Output of a DFT surrogate for possibly hypothetical materials (not first-principles results).

According to ML-DFT-r2SCAN, GaGe [C2/m, monoclinic] (remark: without LO-TO splitting) has a highest optical phonon frequency at Γ of 280 cm⁻¹.
According to ML-DFT-r2SCAN, 81.7TiO2·18.3Al2O3 glass (remark: a learned potential made the glass) has a static dielectric constant of 22.2.